Surrogate-model predictions for real and hypothetical materials.

## CrMg₂Si₂ (space group P4/mbm, no. 127)
ML-DFT-r2SCAN results
imaginary dielectric function ε2 (interband only) at 1 eV: 18.6

## ScZrMnRh (space group P4mm, no. 99)
ML-DFT-r2SCAN results
imaginary dielectric function ε2 (interband only) at 1 eV: 35.6

## Rh₄ZnB₃ (space group Pmmm, no. 47)
ML-DFT-r2SCAN results
imaginary dielectric function ε2 (interband only) at 1 eV: 21.8

## RuMg (space group P4/nmm)
ML-DFT-r2SCAN results
imaginary dielectric function ε2 (interband only) at 1 eV: 19.7

## V4ZnGa9 (space group Cmmm)
ML-DFT-r2SCAN results
imaginary dielectric function ε2 (interband only) at 1 eV: 24.9

## La₅Si₃Sn₃P₄ (space group P6₃/mcm, no. 193)
ML-DFT-r2SCAN results
imaginary dielectric function ε2 (interband only) at 1 eV: 21.3

## InMg₉Al₂ (space group I4₁/amd, no. 141)
ML-DFT-r2SCAN results
imaginary dielectric function ε2 (interband only) at 1 eV: 75

## YAg₂In₁₀ (space group Immm, no. 71)
ML-DFT-r2SCAN results
imaginary dielectric function ε2 (interband only) at 1 eV: 75

## Sc4In3Ru8N (space group P-6m2)
ML-DFT-r2SCAN results
imaginary dielectric function ε2 (interband only) at 1 eV: 44.5

## Ca₂NiRhPd (space group Imm2, no. 44)
ML-DFT-r2SCAN results
imaginary dielectric function ε2 (interband only) at 1 eV: 29.1

## Cu₄VSn (space group Cmcm, no. 63)
ML-DFT-r2SCAN results
imaginary dielectric function ε2 (interband only) at 1 eV: 34.2

## Sr₂InGeS₅ (space group Cmc2₁, no. 36)
ML-DFT-r2SCAN results
imaginary dielectric function ε2 (interband only) at 1 eV: 1.27

## ScMg6Hf (space group Cmmm)
ML-DFT-r2SCAN results
imaginary dielectric function ε2 (interband only) at 1 eV: 39.5

## Ca₁₀Y₁₅Ni₂Pt₃ (space group C2/m, no. 12)
ML-DFT-r2SCAN results
imaginary dielectric function ε2 (interband only) at 1 eV: 30.8

## Sc₃SiN₂ (space group Immm, no. 71)
ML-r2SCAN+rVV10 results
imaginary dielectric function ε2 (interband only) at 1 eV: 17.8

## F₃PtMg₄ (space group Immm, no. 71)
ML-DFT-r2SCAN results
imaginary dielectric function ε2 (interband only) at 1 eV: 4.03

## Ho₂Pd₂Pb (space group Cmmm, no. 65)
ML-DFT-r2SCAN results
imaginary dielectric function ε2 (interband only) at 1 eV: 26.3

## Bi₂Pd₆Ge (space group R-3m, no. 166)
ML-DFT-r2SCAN results
imaginary dielectric function ε2 (interband only) at 1 eV: 33.8

## Zr5N2 (space group C2/c)
ML-DFT-r2SCAN results
imaginary dielectric function ε2 (interband only) at 1 eV: 34.8

## Co₃Ac (space group I4/mmm, no. 139)
ML-DFT-r2SCAN results
imaginary dielectric function ε2 (interband only) at 1 eV: 32.8

## HfMnZn2 (space group P3m1)
ML-DFT-r2SCAN results
imaginary dielectric function ε2 (interband only) at 1 eV: 36.9

## Sr₅Ca₁₀Mg₄Pd₃ (space group R3m, no. 160)
ML-DFT-r2SCAN results
imaginary dielectric function ε2 (interband only) at 1 eV: 25.3

## Ca₂Mg₃Pd₄Pt (space group Pnma, no. 62)
ML-DFT-r2SCAN results
imaginary dielectric function ε2 (interband only) at 1 eV: 36.2

## Zr₈Al₃CrSe₈ (space group P4/nmm, no. 129)
ML-DFT-r2SCAN results
imaginary dielectric function ε2 (interband only) at 1 eV: 19.4